Estimates from a network trained on simulations for possibly hypothetical materials (not simulated directly)

Compound  Space group  Functional  Ionic permittivity
monoclinic As2InK3  C2/c  ML-r2SCAN and r2SCAN+rVV10  6
trigonal As4GaIn3Sr2  P3m1  ML-r²SCAN  6
Ca4Nb2O9  P-3c1  ML-r²SCAN  10
orthorhombic AlLu3O6  Cmc21  ML-r2SCAN and HSE06  9
tetragonal Be7MgS16Zn8  P-4m2  ML-r²SCAN  2.8
MgCdS2  P-4m2  ML-r²SCAN  3.0
cubic ytterbium titanate  Fd-3m  ML-r2SCAN and HSE06  78
BaCu2SnS4  P3121  ML-r²SCAN  3.6
orthorhombic HfO24Sn3Te2W6  I222  ML-r²SCAN  19
tetragonal Mg2OS  P-4m2  ML-r²SCAN  3.9
rhombohedral zinc chromate  R3  ML-r²SCAN  2.9
Sr2DyTi9Cu4O24  P21/c  ML-r2SCAN+U and HSE06  48
monoclinic BaFeH7Ni  Cc  ML-r2SCAN+U and HSE06  8
Sn3SiS6  Pmc21  ML-r2SCAN and r2SCAN+rVV10  16
triclinic Fe24O27Se8Ti4Yb  P1  ML-r2SCAN+U and HSE06  11
monoclinic Au4Br3F24La  C2  ML-r²SCAN  3.0